Estimates for ideal, clean interfaces

Cmcm ScSi(010) on P63/mmc Cr2AlC(10-10) was studied in ML-predicted r²SCAN+rVV10, where its work of separation equals 1.81 J m⁻².

Within ML-predicted r²SCAN+rVV10, orthorhombic CuTe(001) on hexagonal Ti(10-11) is found to have a work of separation of 2.22 J m⁻².

Within ML-predicted r²SCAN+rVV10, R-3m RbLuS2(0001) on P63/mmc MoTe2(0001) is found to have a work of separation of 0.22 J m⁻².

hexagonal BaAgSb(10-10) on hexagonal MoTe2(0001) was studied in ML-predicted r²SCAN+rVV10, where its work of separation equals 0.54 J m⁻².